# A fitted model's guesses (not calculations)

ML-HSE06 hybrid DFT run on U3Cu3Sn4 [I-43d, cubic] finished: estimated band gap Eg = 0.00 eV
ML-HSE06 hybrid DFT run on MnZrO4 [I4_1md, tetragonal] finished: estimated band gap Eg = 2.57 eV
ML-HSE06 hybrid DFT run on Ga2TaO5 [Pca21] finished: estimated band gap Eg = 3.53 eV
ML-GW (G0W0@r2SCAN) run on Sr3Cu2Sc2O5S2 [I4/mmm, tetragonal] finished: estimated band gap Eg = 3.16 eV
ML-HSE06 hybrid DFT run on LiCu2SbS4 [C222_1, orthorhombic] finished: estimated band gap Eg = 1.38 eV
ML-HSE06 hybrid DFT run on GeSi4H2Br [C2/m, monoclinic] finished: estimated band gap Eg = 1.94 eV
ML-G0W0 with spin-orbit coupling run on Li4Tl3In3O11 [R3, rhombohedral] finished: estimated band gap Eg = 2.14 eV
ML-HSE06 hybrid DFT run on Ca2Pd3PtGa4 [P-4m2] finished: estimated band gap Eg = 0.00 eV
ML-HSE06 hybrid DFT run on Bi2FeTe4 [R-3m, rhombohedral] finished: estimated band gap Eg = 1.17 eV
ML-HSE06 hybrid DFT run on AgMn2WO6 [P1, triclinic] finished: estimated band gap Eg = 1.74 eV
ML-HSE06 hybrid DFT run on HgNiP2S6 [P2_1/c, monoclinic] finished: estimated band gap Eg = 2.72 eV
ML-HSE06 hybrid DFT run on Nb3O [R-3c, rhombohedral] finished: estimated band gap Eg = 0.00 eV
ML-HSE06 hybrid DFT run on HgNpF8 [P4/nmm, tetragonal] finished: estimated band gap Eg = 3.33 eV
ML-HSE06 hybrid DFT run on Li2Fe2Si5SeS4 [R3] finished: estimated band gap Eg = 1.79 eV
ML-HSE06 hybrid DFT run on IrTe8Cl5 [P-1] finished: estimated band gap Eg = 1.64 eV
ML-HSE06 hybrid DFT run on Ba2CoO4 [Cmce] finished: estimated band gap Eg = 2.12 eV